# Properties predicted by machine learning for possibly hypothetical materials (not simulated directly)

With ML-r2SCAN meta-GGA, we obtain for cubic P$_2$SiAg$_4$(100) [Fd$\bar{3}$m] an ionization potential of 4.8 eV. With ML-r²SCAN with hybrid band edges, we obtain for amorphous Lu0.7Si0.3O1.65 on Si (remark: a learned potential made the glass; this method failed a lab check) an electron barrier of 2.0 eV.